Surrogate-model predictions

According to ML-estimated HSE06, a vacant Zr site directly beside the Ni-on-Zr substitution in monoclinic ZrO2 [P21/c] (remark: shallow levels aren't counted) has a 0/-1 level relative to the VBM of 1.58 eV.
According to estimated HSE06, the Sc_Si-Se_Si pair in 4H-SiC (remark: shallow levels aren't counted) has a (+1/0) level measured from the valence band maximum of 2.31 eV.
According to ML-estimated HSE06, the Fe_Zr-La_Hf pair in Hf0.5Zr0.5O2 in hafnia's polar orthorhombic form, with Hf and Zr in alternate (001) planes (remark: shallow levels aren't counted) has a transition level for -1/-2 relative to the VBM of 1.48 eV.
At the ML-predicted r2SCAN level, substitutional N on the O sublattice diffusing with a O vacancy with charge 0 in BeO [P63mc] (wurtzite) shows a migration barrier of 3.94 eV.
At the ML-estimated HSE06 level, substitutional C on the Hf site adjacent to H at an interstitial site in monoclinic HfO2 [P21/c] (remark: shallow levels aren't counted) shows a transition level below conduction band (+3/+2) of 5.46 eV.
At the ML-estimated HSE06 level, a N_i interstitial beside substitutional Sn on the In sublattice in bixbyite In2O3 shows a pair binding energy for a Fermi level at the host's own trapped hole's level of -0.97 eV.
At the ML-estimated HSE06 level, the Na_i defect with Na at an interstitial site as its nearest neighbour in diamond cubic Si [Fd-3m] shows a complex binding energy with E_F at mid-gap of -0.36 eV.
At the estimated HSE06 level, interstitial Cl beside a Sb atom occupying a Ga site in zinc-blende GaAs shows a E_B (neutral) of 1.41 eV.